Values estimated by a neural network for materials that may not exist

At the ML-DFT (r2SCAN) level, the (100) surface of Ti11Mn8SnH8 (C2/m) shows a surface energy per unit area of 1.60 J m-2.
At the ML-DFT (r2SCAN) level, the (01-1) facet of Li8Zn3NiSc4F28 (#2) shows a surface energy per unit area of 0.53 J m-2.
At the ML-DFT (r2SCAN) level, the (10-12) facet of LuTa7O19 (#188) shows a surface energy per unit area of 1.33 J m-2.
According to ML-DFT (r2SCAN), the (100) surface of W3GeO2 (I-4) has a surface energy per unit area of 1.19 J m-2.
At the ML-DFT (r2SCAN) level, the (010) facet of PtCo2NiSi2 (#65) shows a surface energy per unit area of 1.83 J m-2.
At the ML-DFT (r2SCAN) level, the (001) surface of NbTiC (P4/nmm) shows a surface energy per unit area of 2.18 J m-2.
At the ML-DFT (r2SCAN) level, the (100) facet of Pd2PtCd (#65) shows a surface energy per unit area of 1.54 J m-2.
According to ML-r2SCAN+rVV10, the (310) facet of SiCl4 (tetrachlorosilane) (#217) has a surface energy per unit area of 0.06 J m-2.
At the ML-DFT (r2SCAN) level, the (102) facet of YIrIn5 (#123) shows a surface energy per unit area of 0.95 J m-2.
At the ML-DFT (r2SCAN) level, the (100) facet of Ag4In (#43) shows a surface energy per unit area of 0.83 J m-2.
According to ML-DFT (r2SCAN), the (021) surface of ZrTi3Si4 (Pmmn) has a surface energy per unit area of 1.77 J m-2.
At the ML-DFT (r2SCAN) level, the (0001) facet of KSr3TaTi5O5 (#164) shows a surface energy per unit area of 0.33 J m-2.
At the ML-DFT (r2SCAN) level, the (001) facet of CaPdO3 (#63) shows a surface energy per unit area of 1.67 J m-2.
At the ML-r2SCAN+rVV10 level, the (011) facet of POBr (#62) shows a surface energy per unit area of 0.14 J m-2.
According to ML-DFT (r2SCAN), the (012) facet of ZnFeOSe (#62) has a surface energy per unit area of 0.47 J m-2.
According to ML-r2SCAN+rVV10, the (112) facet of ordered ZnTe0.8Se0.2 (#82) has a surface energy per unit area of 0.50 J m-2.